Within ML-r2SCAN meta-GGA, the (1 0 0) face of Zr4Co4Si7 (I4/mmm) is found to have an adsorption energy E_ads of H at the r2SCAN level of -1.19 eV.
Within ML-r2SCAN+rVV10 with HSE06 band edges, the Sb(0001)/1L-MoSSe (Se side down) contact (remark: this method failed a lab check) is found to have an Ec − EF at the interface of 0.51 eV.
Interstitial O (O_i) in Ni2SbO2(AsO4) (P-1) was studied in ML-HSE06 hybrid DFT (remark: further charges may be stable), where its ε(+1/0) − Ev equals 0.76 eV.
Within ML-HSE06 hybrid DFT, In6GaSb8P6Ir (P-6m2) is found to have a predicted energy gap of 0.00 eV.
Within ML-r2SCAN+U, Cr2Mo2AsPO12 (P4_2nm) (T/K = 300) is found to have a lattice thermal conductivity κl in the absence of isotopic disorder of 16.2 W/m·K.
Within ML-GW (G0W0 from r2SCAN), Lu4Al2O9 (LuAM) (P2_1/c) is found to have a predicted energy gap of 6.52 eV.
Technetium on the gallium site in Ga2AlN3 (Imm2) (in the growth that favours it most) was studied in ML-r2SCAN with HSE06 band edges (remark: further charges may be stable), where its energy of defect formation with the Fermi level at the gap centre equals 2.97 eV.
La4Ti3O12(10-14) grown on CuGaO2(11-20) was studied in ML-r2SCAN+rVV10 (remark: this method failed a lab check), where its work of separation per unit area equals 1.49 J/m².
Within ML-r2SCAN meta-GGA, Ni7InP2 (I4/mmm) is found to have a shear modulus μ of 72 GPa.
CsKScInF8 (P2_1/c) was studied in ML-r2SCAN meta-GGA (remark: without LO-TO splitting), where its ω_max(Γ) equals 577 cm-1.
Ge on Ta's site in GeTa2O6 (C2/c) (in the growth that favours it most) was studied in ML-r2SCAN with HSE06 band edges (remark: further charges may be stable), where its energy of defect formation with the Fermi level at the gap centre equals 1.09 eV.
Within ML-r2SCAN meta-GGA, a neutral missing N atom (VN) in Bi4Ti12N9 (C2/m) (N-rich) is found to have a defect formation energy of 3.44 eV.